Estimates, from a fitted model

Hint: CrSn0.75Ge0.25Te3 (R-3, No. 148) has an ML-estimated band gap of 0.07 electronvolts.

Property summary for NaV2Ga3S10: ML-estimated band gap E_g, 1.96 eV.